These calculated values have been blurred a little, so none is exact.

We report the approximate HSE06 hybrid DFT (1+/1-) CTL above the VBM for substitutional Ca on the Hf site paired with an interstitial Li atom in m-HfO2 (remark: the host may rearrange around Ca_Hf–Li_i(+1)) as 0.5 eV.
The value we adopt for the approximate HSE06 (VASP, unrelaxed) electron Schottky barrier shift ΔφBn of a-Ti0.62(Si,Ge)0.38/Si0.5Ge0.5 contact sample no. 4 with Al_Ge at film site no. 6 (7 Ti + 2 Si coordination) is about 0.07 eV.
Method: approximate HSE06 hybrid DFT; property: (0/1-) CTL above the VBM; structure: a single vacancy paired with an interstitial F atom in Ge; value: about -0.01 eV.
At the approximate r2SCAN+rVV10 with HSE06 band edges level, the CBO (CaFI − GaS) for a vertical CaFI/GaS heterostructure of monolayers is 1.7 eV.
For reference, the approximate HSE06 hybrid DFT binding energy for neutral defects (isolated defects minus complex) for Ge at a substitutional site paired with an interstitial C atom in Si is 0.2 eV.
